{"compound": "Fr3V3O8", "space_group": "P-3m1", "method": "ML-HSE06", "estimated band gap in the presence of spin-orbit coupling [eV]": 3.07}
{"compound": "P4/mbm Ta3B2(110)/Fm-3m Co2MnSn(100)", "method": "ML-r2SCAN+rVV10", "contact potential difference [eV]": 0.71}
{"compound": "Na2TiO3", "space_group": "C2/c", "method": "ML-r²SCAN", "B/G": 1.89}
{"compound": "Sr2PdCuF8", "space_group": "P-1", "method": "ML-r²SCAN", "S-wave velocity V_S [km s⁻¹]": 2.31}
{"compound": "amorphous Al74Ba26 oxide", "method": "ML-r2SCAN+rVV10", "remark": "a learned potential made the glass", "average cation coordination": 5.02}
{"compound": "monoclinic SnPd3Cr", "space_group": "C2/c", "method": "ML-r²SCAN", "incompressibility K [GPa]": 147}
{"compound": "Sr3Zn2Mg", "space_group": "C2/c", "method": "ML-r²SCAN", "ρ_0λ product [×10⁻¹⁶ Ω m²]": 23.4}
{"compound": "Ba2CaF7", "space_group": "C2/m", "method": "ML-r2SCAN shifted to the HSE06 gap", "direct-transition absorption onset at α = 1 × 10⁴ cm⁻¹ [eV]": 2.30}
{"compound": "tetragonal Co2BeAs2", "space_group": "P42/nmc", "method": "ML-r²SCAN", "largest local moment [μ_B]": 0.64}
{"compound": "tetragonal BiLaO2I2", "space_group": "P4mm", "method": "ML-r2SCAN with spin–orbit coupling", "energy separation of the spin-split valence bands [meV]": 17.02}
{"compound": "SrPt2Cu4", "space_group": "P42/mnm", "method": "ML-r²SCAN", "elastic constant C33 [GPa]": 201}
{"compound": "Ti4YCo5", "space_group": "P4/mmm", "method": "ML-r²SCAN", "absorptive part ε_2 of the interband dielectric function averaged from 800 to 2500 nm": 19.7}
{"compound": "monoclinic Te2MoWO12", "space_group": "Cm", "method": "ML-r²SCAN", "elastic constant C13 [GPa]": 45}
{"compound": "LiCuBeAl2S5", "space_group": "P21", "method": "ML-r²SCAN", "double refraction": 0.035}
{"compound": "monoclinic CuMgP2O8", "space_group": "P21/m", "method": "ML-r2SCAN+U", "logarithmic derivative of the magnetic moment with respect to volume": 0.18}
{"compound": "orthorhombic Sr3Te2O9", "space_group": "C222", "method": "ML-r²SCAN", "elastic anisotropy index Aᵁ": 0.81}
{"compound": "monoclinic Cr2KTlO8", "space_group": "P21/c", "method": "ML-HSE06", "estimated min. direct gap (incl. SOC) [eV]": 3.58}
{"compound": "Mn3Nb", "space_group": "Cmcm", "method": "ML-r²SCAN", "crystal density [g/cm3]": 7.37}
{"compound": "orthorhombic ScCoSe", "space_group": "Pbca", "method": "ML-r²SCAN", "incompressibility K [GPa]": 98}
{"compound": "TaN(10−10) (tungsten carbide structure) with a Rh(111) overlayer", "method": "ML-r2SCAN+rVV10", "interlayer distance at the interface [Å]": 1.97}
{"compound": "orthorhombic In2PtMg", "space_group": "Cmcm", "method": "ML-r²SCAN", "Poisson's ratio ν": 0.370}
{"compound": "GaAs0.125P0.625Sb0.25/ZnTe0.0625Se0.9375, pseudomorphic on GaAs(001)", "method": "ML-HSE06 with spin–orbit coupling", "estimated E_g(ZnSe0.9375Te0.0625) [eV]": 2.17}
{"compound": "Pb5Mg4MnO14", "space_group": "P21", "method": "ML-r2SCAN+U", "magnetic polarization J [T]": 0.018}
{"compound": "CuNiS2", "space_group": "R3m", "method": "ML-r2SCAN+rVV10", "magnitude of the spin polarisation P at the Fermi energy [%]": 1.4}
{"compound": "tetragonal KCsF3", "space_group": "I4/mcm", "method": "ML-r²SCAN", "elastic constant C13 [GPa]": 21}
{"compound": "rhombohedral Ni3CoSc2", "space_group": "R-3m", "method": "ML-r²SCAN", "imaginary part of the dielectric constant at a wavelength of 633 nm": 23.8}
{"compound": "monoclinic AgCo3As4", "space_group": "Pm", "method": "ML-r²SCAN", "transport spin polarization P_t [%]": 31}
{"compound": "Ca6TaAs2", "space_group": "P-62m", "method": "ML-r²SCAN", "lowest bare plasma energy over all polarisations [eV]": 0.88}
{"compound": "Bi(0001) on MgTiO3(10−14) (ilmenite structure)", "method": "ML-r2SCAN+rVV10", "interlayer distance at the interface [Å]": 2.29}
{"compound": "monoclinic Bi2Ag3Ba", "space_group": "C2/m", "method": "ML-r2SCAN+rVV10", "imaginary part of the dielectric constant at a wavelength of 633 nm": 19.0}
{"compound": "trigonal Bi2Au2ScSr", "space_group": "P-3m1", "method": "ML-r²SCAN", "elastic constant C13 [GPa]": 35}
{"compound": "tetragonal In14NbHf", "space_group": "P4/mmm", "method": "ML-r²SCAN", "SOC-corrected cohesive energy [eV/atom]": 2.77}